1. La8CoRuRh2 in P2/m: ML-DFT (r2SCAN) bulk elastic modulus 37.5 GPa